Estimates for ideal, clean interfaces

{"compound": "R3̄m PdCoO₂(0001) on a Pm3̄m TlCl(100) substrate", "method": "ML-estimated r²SCAN+rVV10", "remark": "this method failed a lab check: work of separation", "ideal work of separation (W_sep) [J/m^2]": 1.15}
{"compound": "P6/mmm TiB2(10-11) on P63/mmc Cd(0001)", "method": "ML-estimated r²SCAN+rVV10", "ideal work of separation (W_sep) [J/m^2]": 1.59}